Estimated by a model fitted to DFT

When R-3 YI3(0001) on P-3m1 CaMg2As2(0001) is calculated with ML-estimated r²SCAN+rVV10, the work of separation (WoS) is 0.26 J/m2.

We ran ML-estimated r²SCAN+rVV10 on the rhombohedral HgIn(01-12)/rhombohedral BaSiF6(11-20) interface (remark: this method failed a lab check: work of separation) and found that its work of separation (WoS) is 0.26 J/m2.

We ran ML-estimated r²SCAN+rVV10 on the α-MoB(001)/hexagonal K3Sb(10-11) interface (remark: this method failed a lab check: work of separation) and found that its work of separation (WoS) is 0.88 J/m2.

We ran ML-estimated r²SCAN+rVV10 on the orthorhombic Sr2SnS4(010)/orthorhombic KNbO3(010) interface and found that its work of separation (WoS) is 0.98 J/m2.

We ran ML-estimated r²SCAN+rVV10 on the trigonal TiTe2(0001)/cubic KBr(100) interface (remark: this method failed a lab check: work of separation) and found that its work of separation (WoS) is 0.2 J/m2.

We ran ML-estimated r²SCAN+rVV10 on Pnma SrRuO3(010) on Pm-3m HfRu(111) and found that its work of separation (WoS) is 4.34 J/m2.

We ran ML-estimated r²SCAN+rVV10 on the tetragonal BaNb4O6(100)/tetragonal CaMoO4(001) interface (remark: this method failed a lab check: work of separation) and found that its work of separation (WoS) is 1.69 J/m2.

We ran ML-estimated r²SCAN+rVV10 on the hexagonal TaSi2(0001)/tetragonal MgF2(101) interface (remark: this method failed a lab check: work of separation) and found that its work of separation (WoS) is 0.75 J/m2.

We ran ML-estimated r²SCAN+rVV10 on the cubic CdS(110)/orthorhombic Sc2Te3(001) interface and found that its work of separation (WoS) is 0.96 J/m2.

We ran ML-estimated r²SCAN+rVV10 on the hexagonal CrSb(10-10)/hexagonal MoN(10-10) interface and found that its work of separation (WoS) is 2.37 J/m2.

When Fm-3m Co(110) on Pnnm OsSb2(010) is calculated with ML-estimated r²SCAN+rVV10 (remark: this method failed a lab check: work of separation), the work of separation (WoS) is 2.15 J/m2.

We ran ML-estimated r²SCAN+rVV10 on the tetragonal Ni2B(110)/cubic Laves phase PrPt2(111) interface and found that its work of separation (WoS) is 3.58 J/m2.

We ran ML-estimated r²SCAN+rVV10 on Pm-3m AuZn(110) on I4/mmm La2O2Te(103) (remark: this method failed a lab check: work of separation) and found that its work of separation (WoS) is 1.09 J/m2.

We ran ML-estimated r²SCAN+rVV10 on the chalcopyrite MgGeAs2(001)/tetragonal SrTiN2(001) interface and found that its work of separation (WoS) is 0.6 J/m2.

When the cubic PbS(100)/tetragonal AgAlSe2(101) interface is calculated with ML-estimated r²SCAN+rVV10, the work of separation (WoS) is 0.49 J/m2.

We ran ML-estimated r²SCAN+rVV10 on the hexagonal YCu5(10-10)/hexagonal MoC(11-20) interface and found that its work of separation (WoS) is 3.64 J/m2.

When the hexagonal WC(10-10)/cubic Ge(110) interface is calculated with ML-estimated r²SCAN+rVV10 (remark: this method failed a lab check: work of separation), the work of separation (WoS) is 2.6 J/m2.

We ran ML-estimated r²SCAN+rVV10 on the hexagonal Mo2GaC(10-12)/tetragonal Ti2N(110) interface and found that its work of separation (WoS) is 4.86 J/m2.

We ran ML-estimated r²SCAN+rVV10 on the cubic TiNiSn(110)/tetragonal CdSnAs2(100) interface and found that its work of separation (WoS) is 1.86 J/m2.

We ran ML-estimated r²SCAN+rVV10 on the monoclinic TiS3(10-1)/monoclinic Y2Si2O7(110) interface and found that its work of separation (WoS) is 0.47 J/m2.

When the orthorhombic Pd2B(010)/cubic GeTe(100) interface is calculated with ML-estimated r²SCAN+rVV10 (remark: this method failed a lab check: work of separation), the work of separation (WoS) is 1.46 J/m2.

When Pm-3m SrTl(110) on I4/mmm Y2BiO2(103) is calculated with ML-estimated r²SCAN+rVV10, the work of separation (WoS) is 1.13 J/m2.

We ran ML-estimated r²SCAN+rVV10 on the B2 TbMg(100)/tetragonal TiAl3(101) interface and found that its work of separation (WoS) is 2.73 J/m2.

When Au(001) on LiF(110) (rock salt structure) is calculated with ML-estimated r²SCAN+rVV10 (remark: this method failed a lab check: a work of adhesion's change between two substrates), the interfacial cleavage energy is 0.5 J/m2.

When the hexagonal CuS(0001)/cubic Ir(111) interface is calculated with ML-estimated r²SCAN+rVV10, the work of separation (WoS) is 2.41 J/m2.

When the orthorhombic Y4C5(100)/cubic Co2MnSi(110) interface is calculated with ML-estimated r²SCAN+rVV10, the work of separation (WoS) is 2.02 J/m2.

We ran ML-estimated r²SCAN+rVV10 on the orthorhombic Ba2ZnAs2(010)/cubic CdTe(110) interface and found that its work of separation (WoS) is 0.5 J/m2.

When the cubic Ge(111)/rhombohedral RbLuSe2(0001) interface is calculated with ML-estimated r²SCAN+rVV10, the work of separation (WoS) is 0.38 J/m2.

We ran ML-estimated r²SCAN+rVV10 on the tetragonal Nb5Se4(110)/tetragonal Nb3Si2(100) interface and found that its work of separation (WoS) is 2.8 J/m2.

When TiN(001) on Cu2O(111) (cuprite structure) is calculated with ML-estimated r²SCAN+rVV10 (remark: this method failed a lab check: a work of adhesion's change between two substrates), the interfacial cleavage energy is 1.47 J/m2.

We ran ML-estimated r²SCAN+rVV10 on the fcc Co(110)/fcc Ag(111) interface and found that its work of separation (WoS) is 2.71 J/m2.

When Cmce P(010) on Pmc21 AlInN2(100) [wurtzite (11-20)] is calculated with ML-estimated r²SCAN+rVV10, the work of separation (WoS) is 0.56 J/m2.